{"compound": "MnZr2Ga2", "space_group": "P4/mbm", "system": "(201) surface", "method": "ML-r²SCAN", "surface energy per unit area [J m⁻²]": 1.8}
{"compound": "PbNiO3 (lead nickelate)", "space_group": "#167", "system": "(01-12) slab", "method": "ML-r²SCAN", "surface energy per unit area [J m⁻²]": 1.1}